Values estimated by a neural network

compound	space group	method	density of states effective mass of holes [mₑ]
HfV2O6	#8	ML-r2SCAN+U	11
Rb2Cu2PaSe4	C2/m	ML-r2SCAN+rVV10	18
Y2AlCrO6	#14	ML-r2SCAN+U	5
MgBO3	#2	ML-r2SCAN+U	9
Si2Te10CSe5	#42	ML-r2SCAN+rVV10	2.3
Cs4ThS4	#12	ML-r2SCAN+rVV10	3.8
Bi2MgO4	#135	ML-DFT-r2SCAN	6
Rb2CaBe2O4	#12	ML-DFT-r2SCAN	8
K2Mg2WO6	#12	ML-DFT-r2SCAN	5
Be4SeO7	#216	ML-DFT-r2SCAN	7
La3MnAlS7	P63	ML-DFT-r2SCAN	5
Hf2MgNiW2O12	#149	ML-DFT-r2SCAN	7
HgTeF5	#62	ML-r2SCAN+rVV10	4
K4HfU2Mo4O22	#8	ML-DFT-r2SCAN	9
Ca2La3V3O14	#166	ML-DFT-r2SCAN	5
Hf3PbO8	#121	ML-DFT-r2SCAN	6
Na3LaCl6	R3	ML-r2SCAN+rVV10	12
GeRuO3	#36	ML-DFT-HSE06	6
C28H22Ag2Br2O8	#2	ML-r2SCAN+rVV10	7
Ba3La4Ga2Fe6O21	I4/mmm	ML-r2SCAN+U	2.7
C16H28Cl2F6P2Ti	#2	ML-r2SCAN+rVV10	10
Li11TiN5	#8	ML-DFT-r2SCAN	4
BaRb2YSeS3	P1	ML-r2SCAN+rVV10	3.8
Cs2SnCr2Se9	#4	ML-r2SCAN+rVV10	5
Rb2Li2P3NO12	#14	ML-DFT-r2SCAN	17
Na5Sn6PICl18	#64	ML-DFT-r2SCAN	5
KLiGd2Mo4O16	#15	ML-DFT-r2SCAN	7
ScOCl	#59	ML-DFT-r2SCAN	3.4
B24H22Mn3N28	#5	ML-r2SCAN+rVV10	7
AsPSe3	#6	ML-r2SCAN+rVV10	2.0
Mn3VCuAt6F6	#2	ML-r2SCAN+U	2.7
Y2Sc2Ti3PbO14	#9	ML-DFT-r2SCAN	6